Estimates for ideal, clean interfaces

ML-r2SCAN+rVV10 predicts that hexagonal molybdenum monocarbide (10-10) on a cubic indium phosphide (111)B substrate (remark: this method failed a lab check: work of separation) has an interface separation energy of 2.13 J m-2. ML-r2SCAN+rVV10 predicts that α-GaF3(01-12) on a rhombohedral sodium lutetium sulfide (10-14) substrate has an interface separation energy of 0.56 J m-2. ML-r2SCAN+rVV10 predicts that hexagonal tungsten carbide (10-10) on a rhombohedral Ca2AsI(0001) substrate (remark: this method failed a lab check: work of separation) has an interface separation energy of 0.37 J m-2. ML-r2SCAN+rVV10 gives rhombohedral gallium oxide (10-11) on a wolframite-type indium niobate (010) substrate an interface separation energy of 1.35 J m-2. ML-r2SCAN+rVV10 predicts that cubic calcium(111) on a cubic hafnium carbide (100) substrate has an interface separation energy of 1.67 J m-2. ML-r2SCAN+rVV10 predicts that fluorite-type PtIn2(111) on a cubic MgAu(100) substrate has an interface separation energy of 1.73 J m-2. ML-r2SCAN+rVV10 predicts that hexagonal zirconium diboride (10-11) on a monoclinic SrBi2O4(100) substrate (remark: this method failed a lab check: work of separation) has an interface separation energy of 0.94 J m-2. ML-r2SCAN+rVV10 predicts that cubic YIr2(100) on a fcc copper(111) substrate has an interface separation energy of 3.21 J m-2. ML-r2SCAN+rVV10 gives tetragonal dinickel boride (110) on a tetragonal SrNb4O6(001) substrate an interface separation energy of 1.74 J m-2. ML-r2SCAN+rVV10 gives R-3m HgIn(10-14) on Fm-3m NbC(100) an interface separation energy of 1.12 J m-2. ML-r2SCAN+rVV10 gives hexagonal Ti2AlC(0001) on a hexagonal lead iodide (0001) [4H polytype] substrate (remark: this method failed a lab check: work of separation) an interface separation energy of 1.37 J m-2. ML-r2SCAN+rVV10 gives YLF(101) (scheelite type) covered by silver(001) (remark: this method failed a lab check: a work of adhesion's change between two substrates) a work of interfacial separation per unit area of 0.4 J m-2. ML-r2SCAN+rVV10 predicts that L12 ScRh3(100) on a half-Heusler TmNiSb(100) substrate (remark: this method failed a lab check: work of separation) has an interface separation energy of 3.52 J m-2. ML-r2SCAN+rVV10 predicts that cubic AuZn(111) on a hexagonal Al5C3N(0001) substrate (remark: this method failed a lab check: work of separation) has an interface separation energy of 1.28 J m-2. ML-r2SCAN+rVV10 gives tetragonal V8N(110) on a NiAs-type rhodium monotelluride (10-10) substrate an interface separation energy of 3.4 J m-2. ML-r2SCAN+rVV10 predicts that P-6m2 MoP(10-11) on Pnma LaAsTe(101) (remark: this method failed a lab check: work of separation) has an interface separation energy of 1.39 J m-2. ML-r2SCAN+rVV10 gives 3C-Ag(111) on a tetragonal silver pertechnetate (112) substrate (remark: this method failed a lab check: work of separation) an interface separation energy of 0.83 J m-2. ML-r2SCAN+rVV10 gives fcc copper(100) on an orthorhombic Y3Ge5(011) substrate an interface separation energy of 2.4 J m-2. ML-r2SCAN+rVV10 gives I4/mcm Hf2Si(211) on R-3m RbSmS2(0001) (remark: this method failed a lab check: work of separation) an interface separation energy of 0.32 J m-2. ML-r2SCAN+rVV10 gives orthorhombic titanium digermanide (010) on a trigonal calcium iodide (0001) substrate (remark: this method failed a lab check: work of separation) an interface separation energy of 0.22 J m-2. ML-r2SCAN+rVV10 gives hexagonal carbon(0001) on a hexagonal LaGa2(10-12) substrate an interface separation energy of 0.76 J m-2. ML-r2SCAN+rVV10 gives D019 trititanium aluminide (0001) on a cubic zinc selenide (110) substrate (remark: this method failed a lab check: work of separation) an interface separation energy of 2.06 J m-2. ML-r2SCAN+rVV10 gives rhombohedral sodium nitrate (0001) on a hexagonal tungsten diselenide (0001) substrate an interface separation energy of 0.2 J m-2. ML-r2SCAN+rVV10 gives monoclinic magnesium metavanadate (10-1) on a monoclinic calcium titanium silicate (100) substrate an interface separation energy of 1.23 J m-2. ML-r2SCAN+rVV10 predicts that face-centered cubic palladium(100) on a monoclinic CuAl(11-2) substrate has an interface separation energy of 4.27 J m-2. ML-r2SCAN+rVV10 predicts that tetragonal NbPd3(112) on an orthorhombic scandium monosilicide (001) substrate has an interface separation energy of 3.09 J m-2. ML-r2SCAN+rVV10 gives tetragonal InGaSb2(112) [zincblende (110)] on a cubic carbon(110) substrate an interface separation energy of 2.59 J m-2. ML-r2SCAN+rVV10 predicts that B2 NdCd(100) on a cubic cobalt disilicide (110) substrate has an interface separation energy of 3.22 J m-2. ML-r2SCAN+rVV10 predicts that Pnma LaCrO3(110) on R-3m Sr3P2O8(0001) has an interface separation energy of 1.22 J m-2. ML-r2SCAN+rVV10 gives Th3P4-type Th3Sb4(110) on a tetragonal Th2N2Te(102) substrate an interface separation energy of 1.04 J m-2. ML-r2SCAN+rVV10 predicts that I4/m Nb5Te4(110) on Pnma Ni2Si(100) has an interface separation energy of 2.02 J m-2. ML-r2SCAN+rVV10 gives orthorhombic titanium monosilicide (110) on a rhombohedral HgIn(01-12) substrate an interface separation energy of 1.55 J m-2.